Crystal	Symmetry	Case	Theory	Remark	Result
Ag$_3$RuBr$_6$	C2	-	ML-r2SCAN+rVV10	-	formation energy -0.4 eV/atom
Mg2GaO2(BO3)	Pbam	-	ML-r2SCAN+U	-	shear modulus 96 GPa
YZnC	P4$_2$/mmc	(101) surface	ML-GGA-PBEsol	-	surface energy 1.4 J/m2
GaAs$_{1-x}$P$_x$ (x = 0.1875)/In$_{0.125}$Ga$_{0.875}$As$_{0.875}$P$_{0.125}$ heterojunction grown on GaAs$_{0.8125}$P$_{0.1875}$(001)	-	-	ML-HSE06 + spin-orbit coupling	this method failed a lab check	hole barrier from the first layer into the second -0.1 eV
F-43m CdTe(110) on P42/mnm TiO2(100)	-	-	ML-r2SCAN+rVV10 with HSE06 band edges	-	valence offset (film less substrate) 2.6 eV
C$_{14}$H$_{12}$O$_8$Zn$_2$	I4$_1$/a	-	ML-r2SCAN+rVV10	-	mean electron effective mass 5 m_e
MgLa/AlSb(001) contact	-	-	ML-r²SCAN	-	interface energy -1.3 J/m²
Nb$_6$Cu$_4$GeTe$_4$	R$\bar{3}$m	-	ML-r²SCAN	-	shear modulus 33 GPa
CaCuSb	P6$_3$/mmc	-	ML-GGA-PBEsol	-	phonon-limited resistivity at 300 K 51 μΩ cm
V$_3$Sn/Si(111) contact, with segregated N	-	-	ML-r²SCAN	-	interface energy -0.3 J/m²
α-BaSn(PO$_4$)$_2$	-	O-site N	ML-HSE	further charges may be stable	transition level above valence band (0/-1) 2.7 eV
TcCd$_8$Zn$_7$Si$_{16}$P$_{32}$	C2	-	ML-r²SCAN	-	shear modulus 48 GPa
Pm-3m MgAg(111) on I-42d CuInSe2(103)	-	-	ML-r2SCAN+rVV10	this method failed a lab check	work of separation 1.4 J/m²
RhSn/diamond(110) contact	-	-	ML-r2SCAN with HSE06 band edges	this method failed a lab check	electron barrier 4.2 eV
monolayer ZrSe2 on CuZn(110)	-	-	ML-r2SCAN+rVV10	-	unrelaxed work of separation 0.7 J/m²
amorphous P$_{18.8}$Ti$_{12.5}$O$_{61.8}$N$_{6.9}$	-	-	ML-r2SCAN with HSE06's shift	a learned potential made the glass; this method failed a lab check	estimated Tauc gap 3.9 eV
Ca$_2$Ga$_2$SeS$_4$	P$\bar{3}$m1	-	ML-DD-RSH-CAM with spin-orbit coupling	-	estimated band gap 1.5 eV
silver aluminium selenide (AgAlSe$_2$)	I$\bar{4}$2d	(110) surface, from the bulk band edges	ML-r²SCAN	-	ionization energy 6.0 eV
Ba$_3$ZrO$_5$	P4/ncc	-	ML-r²SCAN	-	hole mass 2.5 m_e
KBa4Sb3O12	Im-3m	-	ML-r²SCAN	-	electronic permittivity 3.9
Tl$_2$PdF$_6$	Fm$\bar{3}$m	-	ML-r2SCAN+rVV10	-	hole mass 2.4 m_e
ScAg$_3$BrBi$_3$	P4/nmm	-	ML-r2SCAN+rVV10	-	estimated band gap 0.0 eV
amorphous Al88Si12 oxynitride with 34% N	-	-	ML-r2SCAN+rVV10	a learned potential made the glass	Young's modulus 185 GPa
amorphous Hf68Mo32 oxide	-	-	ML-r2SCAN with HSE06's shift	a learned potential made the glass; this method failed a lab check	estimated Tauc gap 3.9 eV